Machine-learning estimates, not calculations

We ran ML-estimated HSE06 on the K_Si-F_i complex in 4H-SiC and found that its binding energy for K_Si(-3) + F_i(-1) → K_Si–F_i(-4) is -0.34 eV.
We ran surrogate HSE06 on a single Na interstitial and an extra Cl atom between lattice sites side by side in germanium (remark: shallow levels aren't counted) and found that its transition level above valence band (+2/+1) is 0.41 eV.
We ran estimated HSE06 on a Cl interstitial beside a Ge atom occupying a C site in cubic diamond (C) (remark: shallow levels aren't counted) and found that its position of the +1/0 level above the VBM is 2.88 eV.
We ran ML-predicted HSE06 on an extra, interstitial Mn atom beside Y replacing an Al atom in wurtzite AlN and found that its binding energy of the -1 complex is 0.59 eV.
We ran ML-predicted HSE06 on a Sn_Zn substitution beside hafnium replacing an indium atom in crystalline InGaZnO4, with Ga and Zn ordered in rows and found that its pair binding energy for a Fermi level at the conduction band's bottom is -0.18 eV.
When interstitial Fe diffusion in Si3N4 [P63/m] (β-phase, charge +2) is calculated with ML-predicted r2SCAN, the migration barrier is 0.36 eV.
When In on Ga's site next to Y on Ga's site in wurtzite GaN is calculated with ML-HSE06, the stabilization energy of the pair in In_Ga(0) + Y_Ga(0) → In_Ga–Y_Ga(0) is -0.05 eV.
When the nearest-neighbour pair of the Cr interstitial and interstitial C in diamond cubic Si [Fd-3m] is calculated with surrogate HSE06, the pair binding energy at total charge +1 is 1.31 eV.
When interstitially diffusing Mo carrying total charge 0 in Ga2O3 [C2/m] (β-phase) is calculated with ML-estimated HSE06, the hopping barrier for long-range diffusion is 1.06 eV.
We ran ML-r2SCAN on Lu_Co with a neighbouring V_Co in CoSi2 (fluorite-type) and found that its hopping barrier for long-range diffusion is 2.7 eV.
When a La atom occupying a Hf site paired with interstitial Fe in monoclinic HfO2 [P21/c] is calculated with estimated HSE06 (remark: shallow levels aren't counted), the +2/+1 charge-state transition energy above the VBM is 2.07 eV.
When Be at a site normally held by Si paired with Mg occupying one Si site at nearest-neighbour distance in alpha-quartz SiO2 [P3221] is calculated with ML-HSE06, the energy released by the reaction Be_Si(-1) + Mg_Si(-1) → Be_Si–Mg_Si(-2) is 0.88 eV.
When a nearest-neighbor pair of a Na interstitial and Sn substituting for Ga in zinc-blende GaAs [F-43m] is calculated with surrogate HSE06, the binding energy (positive if they attract) (Sn_Ga(+1) + Na_i(+1) + 2 e⁻ → Sn_Ga–Na_i(0)) is -0.03 eV.
When Mg at a Sn site beside Mg replacing a Sn atom in rutile SnO2 is calculated with estimated HSE06 (remark: shallow levels aren't counted), the transition level above valence band (-3/-4) is 2.66 eV.
We ran estimated HSE06 on an interstitial Fe atom next to the C-on-Zr substitution in monoclinic ZrO2 [P21/c] and found that its complex binding energy for total charge -4 is 2.14 eV.
When N on O's site next to S on O's site in cuprite Cu2O is calculated with estimated HSE06, the binding energy of the complex formed via N_O(-1) + S_O(0) → N_O–S_O(-1) is 0 eV.